Approximate values: calculated results with some random noise added.

For a system consisting of v_Ti-mediated Si_Ti diffusion in Ti (P63/mmc, No. 194, hcp), the approximate r2SCAN formation energy of a vacancy is about 2.57 eV.
The approximate r2SCAN functional places the formation energy of a vacancy for v_Rh-mediated In_Rh diffusion in Rh at 1.63 eV.
In the case of v_Ti-mediated Al_Ti diffusion in Ti (P63/mmc, No. 194, hcp), the formation energy of a vacancy from approximate r2SCAN is 2.42 eV.
At the approximate r2SCAN level, the formation energy of a vacancy for v_Rh-mediated Mo_Rh diffusion in Rh is 1.9 eV.
For Ta migration by the vacancy mechanism in W (Im-3m, bcc, on W's site, paired with a vacancy of W), the approximate r2SCAN formation energy of a vacancy is 3.58 eV.
The approximate r2SCAN data give the formation energy of a vacancy for v_Ru-mediated Ti_Ru diffusion in Ru as about 3.22 eV.
The formation energy of a vacancy obtained with approximate r2SCAN for v_Ir-mediated Zn_Ir diffusion in Ir is 1.26 eV.
Modelling v_Nb-mediated Ga_Nb diffusion in Nb with approximate r2SCAN, one finds that the formation energy of a vacancy is 3.05 eV.
If approximate r2SCAN is used for v_W-mediated Zr_W diffusion in W, the resulting formation energy of a vacancy is 2.80 eV.
Approximate r2SCAN puts the formation energy of a vacancy for v_Ti-mediated Pd_Ti diffusion in Ti (P63/mmc, No. 194, hcp) at 2.2 eV.
Note on v_Cu-mediated Co_Cu diffusion in Cu: formation energy of a vacancy with approximate r2SCAN is 1.47 eV.
Method: approximate r2SCAN; property: formation energy of a vacancy; structure: v_Ag-mediated Ni_Ag diffusion in Ag; value: about 1.40 eV.
Checked the approximate r2SCAN formation energy of a vacancy for v_Nb-mediated Ru_Nb diffusion in Nb and got 2.90 eV.
